# Surrogate-model predictions for known or invented materials (not simulated directly)

According to ML-r2SCAN+rVV10, Nb2CS2/1L-PtS2 has an energy per unit area to separate the interface into unrelaxed slabs of 0.29 J/m².